Surrogate-model predictions

the MgCu2-type ZrW₂ (110)/orthorhombic YGe₃ (010) interface was studied in estimated r2SCAN+rVV10, where its work of separation W_sep equals 4.26 J m-2.

the trigonal HfSe₂ (0001)/rhombohedral NaRhO₂ (0001) interface was studied in estimated r2SCAN+rVV10, where its work of separation W_sep equals 0.79 J m-2.

the face-centered cubic Au (100)/hexagonal Ti (0001) interface was studied in estimated r2SCAN+rVV10, where its work of separation W_sep equals 4.31 J m-2.

Within estimated r2SCAN+rVV10, the orthorhombic HfSi (210)/SiO₂ (001) [P4₃2₁2] interface (remark: this method failed a lab check: work of separation) is found to have a work of separation W_sep of 2.29 J m-2.